Predictions of a model fitted to DFT (not calculations).

ML-DFT-r2SCAN run on AuMnSe2 (Pbcn) finished: absolute DOS spin polarization at E_F = 50.0 %